These calculated values have been blurred a little, so none is exact

Ti at a site normally held by Mg paired with the V_O defect at nearest-neighbour distance in MgO in Fm-3m was studied in approximate HSE06, where its fixed-charge binding energy (q = +3) equals -0.7 eV. Within approximate HSE06, the Ga_Zr-Ge_Zr pair in monoclinic ZrO2 is found to have a (-1/-3) level measured from the valence band maximum of 3.78 eV. N on the O sublattice in the first coordination shell of interstitial F in α-quartz SiO2 was studied in approximate HSE06 (remark: N_O–F_i can rearrange into a lower defect), where its ε(0/-1) − E_V equals 4.38 eV. The F_S-Nb_Mo pair in 2H-MoS2 in P63/mmc was studied in approximate HSE06, where its pair binding energy for a Fermi level at the conduction band's bottom equals 0.23 eV. Iron replacing a gallium atom next to silicon replacing a gallium atom in β-Ga2O3 was studied in approximate HSE06, where its binding energy in the neutral charge state equals 1.17 eV. Within approximate HSE06, the V_Hf-V_O pair in HfZrO4 in Pc (an ordered alloy) (remark: the host may rearrange around v_Hf–v_O(+2); a lower state of v_Hf–v_O(+2) may be missing; v_Hf(0) can rearrange into a lower defect; the host may rearrange around v_Hf(0); v_Hf can rearrange into a lower defect) is found to have a reaction energy gain for v_Hf(0) + v_O(+2) → v_Hf–v_O(+2) of 1.32 eV. Within approximate HSE06, Mn at a site normally held by Ga and the Al_Ga substitutional defect on neighbouring sites in wurtzite GaN is found to have a binding energy (attraction positive) for Al_Ga(0) + Mn_Ga(+2) → Al_Ga–Mn_Ga(+2) of -0.27 eV. Within approximate r2SCAN, Cl migration by the vacancy mechanism in SnO in P4/nmm (tetragonal, on O's site, paired with a vacancy of O, charge +3) (remark: The lowest form's or the saddle's largest moves, in the smaller cell and then in HSE06, add up to over 0.8 Å, so HSE06's value is less sure) is found to have a kinetic barrier to long-range diffusion (within the (0 0 1) plane) of 0.79 eV. Within approximate HSE06, the first-neighbour pair formed by the H interstitial and a vacancy left by a missing Cd atom in zinc-blende CdTe is found to have a pair binding energy (v_Cd(0) + H_i(+1) → v_Cd–H_i(+1)) of 0.59 eV. The In_Zn-V_Se complex in zinc-blende ZnSe was studied in approximate HSE06, where its ε(+1/-1) above the valence band maximum equals 2.38 eV. Within approximate HSE06, the As_Si-F_C pair in 4H-SiC in P63mc is found to have a binding energy of the neutral pair of 2.59 eV. Within approximate r2SCAN, the interstitial O atom carrying total charge 0 in ZnS (zinc-blende) is found to have a migration barrier (in all three dimensions) of 1.24 eV. The Mg_Hf-Mg_Hf complex in monoclinic HfO2 in P21/c was studied in approximate HSE06 (remark: Mg_Hf–Mg_Hf(-4) may not be converged), where its binding energy (positive if they attract) (Mg_Hf(-2) + Mg_Hf(-2) → Mg_Hf–Mg_Hf(-4)) equals -0.65 eV. Within approximate HSE06, a single In atom replacing Ga immediately neighbouring Se at a site normally held by As in zinc-blende GaAs in F-43m is found to have a binding energy for E_F pinned at the valence band's top of 0.11 eV. Within approximate r2SCAN, interstitial Mo atoms in charge state +2 in YF3 in Pnma (orthorhombic, unpaired electrons: 2) is found to have a migration barrier (along [0 1 0]) of 2.22 eV. The V_Ge-O_i complex in germanium was studied in approximate HSE06, where its binding energy of the complex formed via v_Ge(0) + O_i(0) → v_Ge–O_i(0) equals 1.86 eV.